Calculated results with some random noise added

Calculations on a complex of a vacant O site and a H_i interstitial in monoclinic HfO2 (P21/c) with approximate HSE06 (remark: the atom fills the vacancy) yield a binding energy of the neutral pair of 2.6 eV.
Calculations on the first-neighbour pair formed by the N-on-O substitution and a single H interstitial in quartz-type GeO2 with approximate HSE06 yield a binding energy of the complex formed via N_O(-1) + H_i(+1) → N_O–H_i(0) of 3.05 eV.
Calculations on Na occupying one Zn site in the first coordination shell of substitutional S on the O site in B4 ZnO with approximate HSE06 (remark: a level of Na_Zn may be missing; the host may rearrange around S_O(+2)) yield a binding energy (positive if they attract) (Na_Zn(-1) + S_O(+2) + 2 h⁺ → Na_Zn–S_O(+3)) of 2.94 eV.
With approximate HSE06, we obtain for a nearest-neighbor pair of As replacing a Si atom and substitutional Al on the Si sublattice in α-quartz SiO2 a fixed-charge binding energy (q = 0) of 1.24 eV.
Calculations on the V_O-V_Sc complex in cubic Sc2O3 with approximate HSE06 yield a binding energy (positive if they attract) (between neutral defects) of 7.04 eV.
Calculations on interstitial H beside a missing N atom in BN (F-43m) with approximate HSE06 (remark: v_N–H_i can rearrange into a lower defect; v_N can rearrange into a lower defect) yield a neutral complex dissociation energy of 5.14 eV.
Calculations on the Ga_Si-Sc_Si complex in 4H-SiC with approximate HSE06 yield a Fermi-level-dependent binding energy at the valence band's top of -0.23 eV.
With approximate HSE06, we obtain for a nearest-neighbor pair of Zn in place of one Ga atom and a N_O substitution in InGaZnO4 (P2/m) (an ordered alloy) (remark: N_O–Zn_Ga(+3) may not be converged; N_O(+4) may not be converged) a binding energy for N_O(+4) + Zn_Ga(-1) → N_O–Zn_Ga(+3) of 2.09 eV.